monolayer GaSe on a NbS2 electrode
functional: ML-r2SCAN+rVV10 with HSE06 band edges
remark: this method failed a lab check
electron barrier: 2.46 eV

amorphous Si0.55Sr0.33B0.12O1.61
functional: ML-DFT-r2SCAN
remark: a learned potential made the glass
static dielectric constant: 7.25

Ca5Sb3 deposited on SiGe (110)
functional: ML-DFT-r2SCAN
interface energy: 0.45 J/m²

strontium sulphide in Fm-3m, S_i diffusion, path: the easiest
functional: ML-r2SCAN+rVV10 on a learned potential's paths
migration barrier: 0.36 eV

Li4O12Ti5 (20-1) surface in C2/c
functional: ML-DFT-r2SCAN
ionization potential: 6.86 eV

C8H8Br2O6 in R-3c
functional: ML-r2SCAN+rVV10
energy of formation: -0.48 eV per atom

amorphous Ti0.8La0.2O1.38N0.35/3C-SiC insulator-semiconductor interface
functional: ML-r2SCAN with hybrid band edges
remark: a learned potential made the glass; this method failed a lab check
electron barrier: 0.83 eV

Nb2Te3O11 in P21212
functional: ML-DFT-r2SCAN
energy of formation: -1.89 eV per atom